1. MgHfCo₂ [P4/mmm]: ML-r2SCAN small-sphere absorption in water over the 700–1350 nm range 4.70 μm²/μm³
2. LiYAg₂Sb₂ [I4/mmm]: ML-r2SCAN small-sphere absorption in water over the 700–1350 nm range 2.26 μm²/μm³
3. Sr₃Pd₄As₄ [Immm]: ML-r2SCAN small-sphere absorption in water over the 700–1350 nm range 10.1 μm²/μm³
4. Au₂PdGa [P2₁/m]: ML-r2SCAN small-sphere absorption in water over the 700–1350 nm range 4.18 μm²/μm³
5. NbMoGa₂ [P4/mmm]: ML-r2SCAN small-sphere absorption in water over the 700–1350 nm range 4.80 μm²/μm³
6. ScMg₃Pd [Pm-3m]: ML-r2SCAN small-sphere absorption in water over the 700–1350 nm range 5.63 μm²/μm³
7. Sc₄Ru₃Os [I4/mmm]: ML-r2SCAN small-sphere absorption in water over the 700–1350 nm range 10.1 μm²/μm³
8. SrAgMg2Al [I-4m2]: ML-r2SCAN small-sphere absorption in water over the 700–1350 nm range 4.20 μm²/μm³
9. LaAg₂SnAs [P4/nmm]: ML-r2SCAN small-sphere absorption in water over the 700–1350 nm range 5.97 μm²/μm³
10. YPdRhAl₂ [P4/nmm]: ML-r2SCAN small-sphere absorption in water over the 700–1350 nm range 5.09 μm²/μm³
11. Y₂Cu₃Ge₅ [Ibam]: ML-r2SCAN small-sphere absorption in water over the 700–1350 nm range 4.07 μm²/μm³
12. SrPd₄Al₃ [P4/mmm]: ML-r2SCAN small-sphere absorption in water over the 700–1350 nm range 3.78 μm²/μm³
13. SrBiSb [Cmmm]: ML-r2SCAN small-sphere absorption in water over the 700–1350 nm range 3.88 μm²/μm³
14. Cd₂GaGe₂Te₈Pd [Imma]: ML-r2SCAN+rVV10 small-sphere absorption in water over the 700–1350 nm range 4.97 μm²/μm³
15. Y4Ga3Co2Ge3 [I4/mmm]: ML-r2SCAN small-sphere absorption in water over the 700–1350 nm range 5.15 μm²/μm³
16. Y₇Mg₄Cu₁₂Si₁₆Sn [I-42m]: ML-r2SCAN small-sphere absorption in water over the 700–1350 nm range 5.18 μm²/μm³
17. Mg₃Ir₄Au [P4/mmm]: ML-r2SCAN small-sphere absorption in water over the 700–1350 nm range 4.49 μm²/μm³
18. NaYAl₄Zn [I4/mmm]: ML-r2SCAN small-sphere absorption in water over the 700–1350 nm range 3.96 μm²/μm³
19. Sr2YAu3Sn4 [P-4m2]: ML-r2SCAN small-sphere absorption in water over the 700–1350 nm range 6.20 μm²/μm³
20. Cd₄SnAs₄ [P-43m]: ML-r2SCAN+rVV10 small-sphere absorption in water over the 700–1350 nm range 2.24 μm²/μm³
21. LaAu₄In [F-43m]: ML-r2SCAN small-sphere absorption in water over the 700–1350 nm range 2.91 μm²/μm³
22. HfNi₅Ge [P4/mmm]: ML-r2SCAN small-sphere absorption in water over the 700–1350 nm range 2.35 μm²/μm³
23. Mg₃TcMoN₅ [P2/m]: ML-r2SCAN small-sphere absorption in water over the 700–1350 nm range 5.83 μm²/μm³
24. Cu3In [Pm-3m]: ML-r2SCAN small-sphere absorption in water over the 700–1350 nm range 1.26 μm²/μm³
25. YRhGe₂ [Cmm2]: ML-r2SCAN small-sphere absorption in water over the 700–1350 nm range 6.74 μm²/μm³
26. PdZnB [Amm2]: ML-r2SCAN small-sphere absorption in water over the 700–1350 nm range 6.39 μm²/μm³
27. BaAg4Cd [P6/mmm]: ML-r2SCAN small-sphere absorption in water over the 700–1350 nm range 4.13 μm²/μm³
28. La4GeBiTe2 [P2/m]: ML-r2SCAN+rVV10 small-sphere absorption in water over the 700–1350 nm range 4.59 μm²/μm³
29. Sr₄YbMg₂Al₆Ni [P4/mmm]: ML-r2SCAN small-sphere absorption in water over the 700–1350 nm range 5.42 μm²/μm³
30. CuMgInF6 [P42nm]: ML-r2SCAN small-sphere absorption in water over the 700–1350 nm range 3.31 μm²/μm³
31. La₆Gd₂Zn₅Sb₅ [Cmmm]: ML-r2SCAN small-sphere absorption in water over the 700–1350 nm range 5.83 μm²/μm³
32. Gd2MnNiAs2O2 [P-3]: ML-r2SCAN small-sphere absorption in water over the 700–1350 nm range 6.87 μm²/μm³